All values below are estimates from a machine-learned model of what the named method would give, not calculations or measurements. Some random noise has been added.

In the surrogate r2SCAN+rVV10 description of X1 oxyorthosilicate-type La2SiO5(100) coated with Co(0001), with H at a coverage of 0.45 ML at the boundary (remark: this method failed a lab check: a work of adhesion's change between two substrates), the relaxed work of adhesion is about 0.7 J/m2.
If you need the relaxed work of separation for rock salt-type HfC(110) coated with Li(110), with 3/4 ML of B at the boundary (remark: this method has passed no lab check, and failed one on pairs that react), surrogate r2SCAN+rVV10 gives 1.8 J/m2.
This section concerns one Nb atom in place of a host Ge atom directly beside a single P atom replacing Ge in SiGe, whose neutral-pair binding energy (positive when the pair is more stable than its separate neutral parts) in surrogate HSE06 is 0.6 eV.
Question: For the Au interstitial at an interface site in the Cu3Se2/Si(110) stack (remark: an idealized interface), what is the solute segregation energy (energy with the dopant at its preferred interface site less that with it in the semiconductor) in surrogate r2SCAN? Answer: -2.82 eV.
What does surrogate r2SCAN give for the work of separation after relaxation of TiN(001) bonded to Ti-ended TiB2(0001) (aluminium diboride structure) with 9.5 atoms of O per square nanometre in between (remark: not checked against measurements)? 1.0 J/m².
We consider the BeTe2V complex in silicon, for which the surrogate HSE06 total binding energy (fully separated minus clustered, neutral charge states throughout) is about 7.6 eV.
Checked the surrogate HSE06 neutral-state binding energy for the Cr_i defect as a nearest neighbour of a single Al interstitial in zinc-blende GaP and got 1.2 eV.
Density functional theory with surrogate HSE06 puts the defect binding energy (pair and separate parts all uncharged, positive means bound) for a vacant O site immediately neighbouring Sb occupying one O site in ZnO (P63mc) at 1.49 eV.
